# Output of a DFT surrogate for materials that may not exist

When triclinic Sc2Zn4Ag2Se7S [P-1] is calculated with ML-r²SCAN, the hole effective mass is 0.96 m0.

When the β-Al0.75In0.5Ga0.75O3–β-Ga1.25Al0.75O3 heterointerface (substrate: β-Al1.5Ga0.5O3(−201)) is calculated with an ML model of a dielectric-dependent hybrid+SOC (remark: this method failed a lab check), the conduction-band edge of β-Al0.75Ga1.25O3 above that of β-Al0.75In0.5Ga0.75O3 is 0.60 eV.

We ran ML-r²SCAN on a dilute Si dopant in hexagonal zirconium [P63/mmc] and found that its solution energy E_sol (elemental solute reference) is -0.98 eV.

When tetragonal SnSi3(112) [P-4m2] is calculated with an ML model of the study of adsorption in HSE06 (starting from r2SCAN's structures), the HSE06 adsorption energy of HCOO is -2.03 eV.

We ran ML-r²SCAN on trigonal CaV2SiO8 [P-3] (at 300 K) and found that its phonon thermal conductivity of the isotopically pure crystal is 2.90 W/m·K.

When an In3Ir/SiO2 stack is calculated with ML-r²SCAN (remark: a learned potential made the glass), the W_sep (unrelaxed) is 0.10 J/m².

We ran ML-r²SCAN on rhombohedral CaAg9In2 [R-3m] and found that its G is 19.7 GPa.

When tetragonal Sr8As4TeF2 [I4/mmm] is calculated with ML-r2SCAN+rVV10, the bulk modulus B0 is 44.3 GPa.

We ran ML-r2SCAN+rVV10 on non-crystalline S-Ge-Ag (21 at.% Ge and 8 at.% Ag, balance S) (remark: a learned potential made the glass) and found that its ΔEf is -0.12 eV per atom.

We ran ML-r2SCAN+rVV10 on orthorhombic AgIn2I3(010) [Pnma] and found that its surface energy γ is 0.23 J/m².

When ZnAl2Te4(100) [I-4] on BaSnO3(100) [Pm-3m] is calculated with ML-r2SCAN+rVV10 with HSE06 band edges, the valence-band edge of ZnAl2Te4 above that of BaSnO3 is 0.06 eV.

We ran ML-r²SCAN on triclinic Al2Cu3Ni3 [P-1] and found that its G is 61 GPa.